cubic MgIn5GaPd7 [P-43m, no. 215] was studied in ML-r2SCAN meta-GGA, where its plasma frequency equals 6.9 eV.
Within ML-r2SCAN meta-GGA, orthorhombic BiRhSn [Pnma, no. 62] is found to have a plasma frequency of 3.9 eV.
Within ML-r2SCAN meta-GGA, Mn4SbTe4 [I-4] is found to have a plasma frequency of 1.2 eV.
LiMoIn26P26 [F-43m] was studied in ML-r²SCAN+rVV10, where its plasma frequency equals 0.9 eV.